Machine-learning estimates, not calculations

With surrogate r²SCAN+rVV10, we obtain for BeF<sub>2</sub>(10-11) (P3<sub>1</sub>21) covered by LaSn<sub>3</sub>(110) (Pm-3m) (remark: this method failed a lab check: work of separation) a work per unit area to separate the interface into two free surfaces of 1.02 J m⁻².